These calculated values have been blurred a little, so none is exact

approximate hybrid DFT (HSE06) predicts that a Ge substitutional on Al neighboring a C substitutional on N in wurtzite aluminium nitride has a binding energy (positive if they attract) (C_N(-1) + Ge_Al(-1) → C_N–Ge_Al(-2)) of 0.36 eV.
approximate hybrid DFT (HSE06) predicts that a Ti substitutional on Hf neighboring a Sc substitutional on Hf in m-hafnium(IV) oxide (remark: the host may rearrange around Sc_Hf–Ti_Hf(+1)) has a binding energy (positive if they attract) (Sc_Hf(0) + Ti_Hf(+1) → Sc_Hf–Ti_Hf(+1)) of 0.39 eV.